Estimates for ideal, clean interfaces

ThN(111)/FePd(101) was studied in ML-estimated r2SCAN+rVV10, where its ideal work of separation (W_sep) equals 3.46 J m⁻².
ZrC(100)/V3Si(100) was studied in ML-estimated r2SCAN+rVV10, where its ideal work of separation (W_sep) equals 3.41 J m⁻².
Within ML-estimated r2SCAN+rVV10, Ni2In3(0001)/CuPN2(100) (remark: this method failed a lab check: work of separation) is found to have an ideal work of separation (W_sep) of 2.82 J m⁻².
Within ML-estimated r2SCAN+rVV10, TiW(100) [bcc (100)]/MgSe(100) (remark: this method failed a lab check: work of separation) is found to have an ideal work of separation (W_sep) of 1.37 J m⁻².
Ar(100)/Na3OCl(110) was studied in ML-estimated r2SCAN+rVV10, where its ideal work of separation (W_sep) equals 0.15 J m⁻².
Y3Ge4(001)/RbHoS2(0001) was studied in ML-estimated r2SCAN+rVV10 (remark: this method failed a lab check: work of separation), where its ideal work of separation (W_sep) equals 0.29 J m⁻².
Within ML-estimated r2SCAN+rVV10, hexagonal La(0001)/SrNb2O6(101) (remark: this method failed a lab check: work of separation) is found to have an ideal work of separation (W_sep) of 1.75 J m⁻².
Within ML-estimated r2SCAN+rVV10, Co2FeAl(100)/SrRuO3(010) is found to have an ideal work of separation (W_sep) of 4.36 J m⁻².
TaSe3(10-2)/cubic C(110) was studied in ML-estimated r2SCAN+rVV10 (remark: this method failed a lab check: work of separation), where its ideal work of separation (W_sep) equals 1.2 J m⁻².
Within ML-estimated r2SCAN+rVV10, Fd-3m LiZn(111) on P-62m Pt2Ge(10-10) is found to have an ideal work of separation (W_sep) of 2.79 J m⁻².
Within ML-estimated r2SCAN+rVV10, HoAs(100)/Cu2GeSe3(010) (remark: this method failed a lab check: work of separation) is found to have an ideal work of separation (W_sep) of 0.97 J m⁻².
Cu2HgSiTe4(001)/ZrCoBi(100) was studied in ML-estimated r2SCAN+rVV10, where its ideal work of separation (W_sep) equals 1.78 J m⁻².
Ho(0001)/Zn(0001) was studied in ML-estimated r2SCAN+rVV10, where its ideal work of separation (W_sep) equals 2.34 J m⁻².
HoAs(100)/PmPo(100) was studied in ML-estimated r2SCAN+rVV10, where its ideal work of separation (W_sep) equals 0.99 J m⁻².
Cu3Au(111)/LaRu2(111) was studied in ML-estimated r2SCAN+rVV10, where its ideal work of separation (W_sep) equals 2.63 J m⁻².
Hf5Ge3(10-10)/Si(100) was studied in ML-estimated r2SCAN+rVV10 (remark: this method failed a lab check: work of separation), where its ideal work of separation (W_sep) equals 3.12 J m⁻².